Machine-learning estimates, not calculations

ML-r2SCAN predicts that interstitial Pt in the +2 charge state in LaAlO3 [R-3c] (rhombohedral) has a migration barrier of 1.94 eV.

estimated HSE06 predicts that a defect pair of O on the N site and a vanadium interstitial defect in h-BN [P6_3/mmc, hexagonal] has a binding energy (positive means attraction) for O_N⁰ + vanadium_i⁰ -> (O_N-vanadium_i)⁰ of 2.02 eV.

surrogate HSE06 gives substitutional As on the Hf sublattice next to interstitial H in Hf0.5Zr0.5O2 in hafnia's polar orthorhombic form, with Hf and Zr in alternate (001) planes (remark: shallow levels aren't counted) a 0/-1 level, VBM-referenced of 4.46 eV.

ML-predicted HSE06 gives an extra, interstitial O atom beside a Zr atom occupying a Ti site in rutile TiO2 a neutral-state association energy of 0.04 eV.

estimated HSE06 gives the 1NN complex of interstitial Fe with a single Fe interstitial in monoclinic ZrO2 (remark: shallow levels aren't counted) a ε(+4/+3) − E_V of 2.05 eV.

ML-HSE06 predicts that Ag at a Hf site paired with a H atom at an interstitial site in polar orthorhombic HfO2 (remark: shallow levels aren't counted) has a position of the +1/0 level above the VBM of 0.67 eV.

surrogate HSE06 gives the Be-on-Si substitution and the Zr_Si substitutional defect on neighbouring sites in α-quartz SiO2 (remark: shallow levels aren't counted) a E(+1/0) − E_VBM of 0.07 eV.

estimated HSE06 predicts that interstitial Fe next to interstitial Fe in SiGe, ordered as zinc blende (the real alloy is random) (remark: shallow levels aren't counted) has a +2/+1 thermodynamic level (from VBM) of 0.26 eV.

ML-estimated r2SCAN gives Zn on the C site paired with a C vacancy in charge state +2 in 3C-SiC a hopping barrier for long-range diffusion of 5.13 eV.

ML-HSE06 predicts that the Be_In substitutional defect next to C occupying one O site in c-In2O3 (remark: shallow levels aren't counted) has a transition level above valence band (+5/+3) of 1.94 eV.

surrogate HSE06 predicts that the Te-on-N substitution and substitutional In on the Ga site on neighbouring sites in wurtzite GaN [P63mc] (remark: shallow levels aren't counted) has a E(+2/+1) − E_VBM of 0.25 eV.

ML-predicted HSE06 gives interstitial N next to interstitial vanadium (V, which isn't a vacancy) in diamond cubic Si [Fd-3m] an E_b (energy released on pairing) for (N(i)–vanadium(i))^{•} formed from N(i)^{×} + vanadium(i)^{•} of 2.13 eV.

surrogate HSE06 gives the In_C-P_C complex in cubic diamond (C) a defect-pair binding energy for In_C(0) + P_C(+1) → In_C–P_C(+1) of -0.9 eV.

estimated r2SCAN predicts that Ru in interstitial configuration with charge 0 in orthorhombic Si2N2O has an energy barrier for diffusion (excluding formation) of 0.84 eV.

surrogate HSE06 predicts that the Ca-on-Y substitution paired with Zn substituting for Y at nearest-neighbour distance in cubic Y2O3 has a binding energy (positive if they attract) (Ca_Y(0) + Zn_Y(+1) → Ca_Y–Zn_Y(+1)) of 0.86 eV.

ML-estimated HSE06 gives an oxygen atom at an interstitial site beside a beryllium interstitial in corundum (Al2O3) (remark: shallow levels aren't counted) a E(+3/+2) − E_VBM of 0.2 eV.

estimated r2SCAN gives Be_N with a neighbouring V_N in rock-salt TiN a diffusion barrier of 3.68 eV.

ML-estimated HSE06 predicts that the 1NN complex of the Mg-on-Sr substitution with substitutional Li on the Ti site in tetragonal SrTiO3 [I4/mcm] has a binding energy of the complex formed via Li_Ti(-1) + Mg_Sr(0) + h⁺ → Li_Ti–Mg_Sr(0) of 0.37 eV.

ML-predicted HSE06 predicts that In on La's site next to a vacancy of La in hexagonal La2O3 (remark: shallow levels aren't counted) has a transition level below conduction band (-3/-5) of 0.31 eV.

ML-estimated HSE06 gives a complex of substitutional calcium on the gallium sublattice and a V_Ga vacancy in β-Ga2O3 a binding energy of the -1 complex of 0.73 eV.

ML-HSE06 predicts that the Ge_Cd-O_Te pair in zinc-blende CdTe has a complex binding energy, Ge_Cd(0) + O_Te(0) → Ge_Cd–O_Te(0) of 0.5 eV.

ML-estimated HSE06 predicts that La replacing a Zr atom beside an I atom occupying an O site in ZrSiO4 [I41/amd] has a binding energy (positive if they attract) (I_O(+2) + La_Zr(0) → I_O–La_Zr(+2)) of 1.35 eV.

estimated HSE06 gives Al on Ge's site next to Nb on Ge's site in diamond-cubic Ge a binding energy for E_F pinned at the valence band's top of 0.43 eV.

ML-HSE06 gives the Hf_Al-Li_Al pair in zinc-blende AlAs a complex binding energy for total charge -1 of 0.83 eV.

estimated HSE06 predicts that the F_O-Zr_Hf pair in hafnon (HfSiO4) has a binding energy (positive if they attract) (Fermi level at the valence band's top) of 0.08 eV.

estimated HSE06 predicts that a complex of a Lu_Ga substitution and Zn substituting for Ga in zinc-blende GaSb [F-43m] has a binding energy of the complex formed via Lu_Ga(0) + Zn_Ga(-1) → Lu_Ga–Zn_Ga(-1) of 0.01 eV.

ML-predicted HSE06 gives a nearest-neighbor pair of Te replacing a N atom and Ga on the Al site in wurtzite AlN [P63mc] (remark: shallow levels aren't counted) a +1/0 charge-state transition energy above the VBM of 5.08 eV.

surrogate HSE06 predicts that a nearest-neighbor pair of a copper atom at an interstitial site and gallium at a magnesium site in rock-salt MgO has a pair binding energy (Ga_Mg(+1) + Cu_i(+2) → Ga_Mg–Cu_i(+3)) of -0.74 eV.

ML-predicted HSE06 gives the Ca-on-Si substitution and one I atom in place of a host N atom side by side in β-Si3N4 a binding energy of the neutral pair of 7.19 eV.

surrogate HSE06 predicts that N substituting for Se directly beside substitutional B on the W site in bulk 2H-WSe2 (remark: shallow levels aren't counted) has a -2/-3 level relative to the VBM of 1.08 eV.

ML-HSE06 hybrid DFT gives Fe on Ga's site next to interstitial vanadium (V, which isn't a vacancy) in zinc-blende GaP [F-43m] a binding energy (positive if they attract) (Fe_Ga(0) + vanadium_i(+1) → Fe_Ga–vanadium_i(+1)) of 0.99 eV.